Properties predicted by machine learning for materials that may not exist (not simulated directly)

ML-r2SCAN+rVV10 run on Fm-3m CaO(100) on Fm-3m ThO2(111), fit 3 (remark: this method failed a lab check) finished: work of separation = 0.8 J/m²
an ML model of a learned potential run on a-La0.31Si0.27Al0.22Mg0.2O1.535 finished: density = 4.1 g/cm³